# A fitted model's guesses for possibly hypothetical materials (not simulated directly)

Formula, Symmetry, Functional, Result
Na5Yb3Co3TeH14, P1, ML-r²SCAN, vibrational free energy (200 K) 99.4 meV/atom
TiVO4, C2, ML-r2SCAN+U shifted to the HSE06 gap, refractive index at 589 nm (along c) 2.68